These notes report only estimates from a machine-learned model of what the named methods would give, not calculations or measurements. Some random noise has been added.

ML-HSE06 binding energy (neutral defects, isolated defects minus complex) for an Al-for-In substitution adjacent to a Ta-for-In substitution in bixbyite In₂O₃: -0.1 eV.
If ML-HSE06 is used for the Cd_Zr-Ti_Si complex in zircon-type ZrSiO4, the resulting binding energy (positive if they attract) (between neutral defects) is about 1.2 eV.
ML-HSE06 binding energy for neutral pair from neutral constituents (energy released on pairing) for the cobalt–antimony complex (Co_{i}–Sb_{O}) in rutile O2Ti (P42/mnm): about 1.3 eV.
Question: For Bi on Ga's site next to interstitial Fe in zinc-blende GaSb (F-43m), what is the E_bind (neutral pair from neutral constituents, positive means attraction) in ML-HSE06? Answer: 0.69 eV.
Our ML-HSE06 estimate of the neutral-pair binding energy (positive when the pair is more stable than its separate neutral parts) for 1L MoS2 with a single Nb atom replacing Mo sitting right next to an added B atom on top of the layer is 2.0 eV.
Entry for a Pd interstitial defect adjacent to a F interstitial defect in rutile O2Ti: ML-HSE06 Eb (neutral defects, > 0 is attractive) = 2.8 eV.
What does ML-HSE06 give for the complex binding energy for neutral defects (> 0 is attractive) of a complex of a C-on-As substitution and Nb at an interstitial site in cubic BAs? 1.9 eV.
Modelling the Cr-W pair (Cr_i–W_i) in CuAu-I ordered In0.5Ga0.5As (No. 115, ordered mixed crystal) with ML-HSE06, one finds that the association energy (neutral pair from neutral constituents, energy released on pairing) is about 2.7 eV.
In this work, the binding energy (positive if they attract) (between neutral defects) for the silver-niobium pair (Ag_i–Nb_i) in rutile TiO2 at the ML-HSE06 level is -0.4 eV.
For a complex of the vanadium interstitial and the W interstitial in anatase (TiO2), the pair binding energy for neutral defects (positive = bound) at the ML-HSE06 level of theory is 0.1 eV.
